crystal & symmetry & functional & result \\
\hline
La-Y-Ta compound La₂YTa₉ & R-3m & ML-DFT (r2SCAN) & width of the photon-energy range with hyperbolic dispersion 0.000 eV \\
Y2LaRh3 & Cmmm & ML-DFT (r2SCAN) & Re(ε) at 633 nm -2.4 \\
PtTe₂Br₁₂ & P-1 & ML-r2SCAN+rVV10 & θD 122 K \\
LiCaIO₆ & F-43m & ML-DFT (r2SCAN) & transverse wave speed cT 3.14 km/s \\